Estimates, from a fitted model

# ML-estimated fundamental band gap [eV]; ML-estimated shear modulus [GPa]; ML-estimated thermal conductivity [W/(m K)]; ML-estimated atomic volume [Å^3]
Sr2Li3V5Ni3O19 is 2.09 46 2.55 11.76
AgSbP2Se6 is 1.67 13 1.20 25.2
K3Ge5Cl3F10 is 4.73 10 0.93 19.88
B40S2F24 is 3.54 18 6.7 11.11
Cu2GeTe0.53S2.47 is 1.36 28 1.46 19.82
Zn0.96Mg0.04Hg3O2Cl4 is 2.78 10 0.60 22.4
Ba2DyTaO6 is 4.41 90 3.06 15.15
CsLaZnSe3 is 2.82 13 0.80 32.0